Surrogate-model predictions

Formula & Functional & Remark & Work of separation [J/m²] \\
\hline
NaCl-type TbAs(100) deposited on monoclinic NdS$_2$(100) & estimated r2SCAN+rVV10 & this method failed a lab check: work of separation & 1.3 \\
Pt$_3$Sn(111) coating on Ta-terminated TaB$_2$(0001) & estimated r2SCAN+rVV10 & this method has passed no lab check, and failed one on pairs that react & 4.7 \\
P63/mmc Ti(10-10) on F-43m InAs(100) & estimated r2SCAN+rVV10 & this method failed a lab check: work of separation & 3.1 \\
tetragonal PtS(101) deposited on orthorhombic Ag$_2$O$_3$(010) & estimated r2SCAN+rVV10 & - & 2.2 \\
MgCu2-type YNi$_2$(100) deposited on tetragonal Zr$_5$Te$_4$(100) & estimated r2SCAN+rVV10 & - & 1.8 \\
tetragonal AuI(001) deposited on trigonal SnS$_2$(0001) & estimated r2SCAN+rVV10 & - & 0.2 \\
WC-type ZrTe(10-10) deposited on tetragonal MnIr(110) & estimated r2SCAN+rVV10 & - & 2 \\
cubic Pd$_3$Sn(111) deposited on hexagonal perovskite Ba$_5$Nb$_4$O$_{15}$(0001) & estimated r2SCAN+rVV10 & this method failed a lab check: work of separation & 0.8 \\
Pnnm CuSe2(101) on Fm-3m Ag(100) & estimated r2SCAN+rVV10 & - & 1.3 \\
MgCu2-type ScNi$_2$(111) deposited on monoclinic TiO(001) & estimated r2SCAN+rVV10 & - & 2.9 \\
trigonal TiTe$_2$(0001) deposited on cementite-type Cr$_3$C(001) & estimated r2SCAN+rVV10 & - & 2 \\
fcc Cu(100) deposited on hexagonal AgCoO$_2$(0001) & estimated r2SCAN+rVV10 & this method failed a lab check: work of separation & 2.5 \\